Estimates, from a fitted model

# ML-estimated thermal conductivity [W m⁻¹ K⁻¹]; ML-estimated highest phonon frequency [cm⁻¹]
GaSbSCl2: 1.0 427
V2BS: 32 674
RbAlTe2: 1.1 348
R-3c Ca0.89Mg0.11CO3: 2.8 1477
CrSe2: 7.7 280
Cu0.55Ag0.4InTe1.6Ir0.4: 1.2 204
P6_3mc Ba0.6Mn0.4S: 1.2 319
Ge2PtS6: 12 380